Surrogate-model predictions

| formula | functional | remark | work of separation [J/m²] |
|---|---|---|---|
| Zr2Se(110) [Pnnm] covered by As(0001) [R-3m] | ML-r²SCAN+rVV10 | - | 2.61 |
| YB12(100) [Fm-3m] covered by HfSi(210) [Pnma] | ML-r²SCAN+rVV10 | - | 3.42 |
| Fd-3m PrPt2(111) on P21/c MoO2(10-1) | ML-r²SCAN+rVV10 | - | 2.99 |
| YZn(110) [Pm-3m] covered by Cu(111) [Fm-3m] | ML-r²SCAN+rVV10 | - | 2.89 |
| I4/mmm NbPd3(112) on Imma BaAg2(011) | ML-r²SCAN+rVV10 | - | 2.18 |
| Sr3Ti2O7(001) [I4/mmm] covered by BaWO4(001) [I41/a] | ML-r²SCAN+rVV10 | - | 0.84 |
| Ni3Se2(10-11) [R32] covered by RuO2(100) [P42/mnm] | ML-r²SCAN+rVV10 | - | 1.07 |
| BeO(10-10) [P63mc] covered by Mg(10-11) [P63/mmc] | ML-r²SCAN+rVV10 | this method failed a lab check: work of separation | 0.57 |
| TaB2(0001) [P6/mmm] covered by Na(110) [Im-3m] | ML-r²SCAN+rVV10 | - | 1.79 |
| Al(110) [Fm-3m] covered by RuB2(110) [Pmmn] | ML-r²SCAN+rVV10 | - | 2.79 |
| Fm-3m LaMg3(110) on Fd-3m Si(100) | ML-r²SCAN+rVV10 | this method failed a lab check: work of separation | 2.3 |
| Nb5Se4(100) [I4/m] covered by Co2FeAl(110) [Fm-3m] | ML-r²SCAN+rVV10 | - | 1.38 |